Estimated by a model fitted to DFT

formula & method & remark & ideal work of separation [J/m^2] \\
\hline
BaZrN$_2$ (001) covered by CrSb (10$\bar{1}$0) & ML-estimated r2SCAN+rVV10 & this method failed a lab check: work of separation & 0.84 \\
YbSi$_2$ (11$\bar{2}$0) covered by ScAl$_3$ (100) & ML-estimated r2SCAN+rVV10 & - & 1.8 \\
P4/mmm CoPt(001) on Fd-3m Y2Ti2O7(100) & ML-estimated r2SCAN+rVV10 & this method failed a lab check: work of separation & 1.55 \\
Re (0001) on Hf-terminated HfB$_2$ (0001) & ML-estimated r2SCAN+rVV10 & this method has passed no lab check, and failed one on pairs that react & 5.25 \\
Sr$_3$BiN (110) covered by CdP$_2$ (110) & ML-estimated r2SCAN+rVV10 & - & 0.93 \\
Ag$_3$PS$_4$ (010) covered by Y$_4$C$_5$ (110) & ML-estimated r2SCAN+rVV10 & this method failed a lab check: work of separation & 1.69 \\
CoGe$_2$ (201) covered by ZrGe$_2$ (010) & ML-estimated r2SCAN+rVV10 & - & 2.78 \\
Ru (10$\bar{1}$1) covered by Sr (10$\bar{1}$1) & ML-estimated r2SCAN+rVV10 & - & 2.37 \\
CuAlS$_2$ (110) covered by CuS (0001) & ML-estimated r2SCAN+rVV10 & this method failed a lab check: work of separation & 0.84 \\
LaTaO$_4$ (100) covered by TmIn$_3$ (110) & ML-estimated r2SCAN+rVV10 & this method failed a lab check: work of separation & 1.05 \\
Ni$_3$C (10$\bar{1}$4) covered by Ta$_3$B$_2$ (110) & ML-estimated r2SCAN+rVV10 & - & 5.2 \\
P6/mmm LaGa2(0001) on Pnnm OsP2(010) & ML-estimated r2SCAN+rVV10 & this method failed a lab check: work of separation & 2.56 \\
SrMoO$_4$ (101) covered by MgH$_2$ (100) & ML-estimated r2SCAN+rVV10 & - & 0.43 \\
ScPd$_3$ (111) covered by FeNi$_3$ (111) & ML-estimated r2SCAN+rVV10 & - & 3.62 \\
Mg$_3$Sb$_2$ (0001) covered by Ag (110) & ML-estimated r2SCAN+rVV10 & this method failed a lab check: work of separation & 1.53 \\
Rb$_2$TeCl$_6$ (100) covered by Ir$_3$Si (001) & ML-estimated r2SCAN+rVV10 & this method failed a lab check: work of separation & 0.44 \\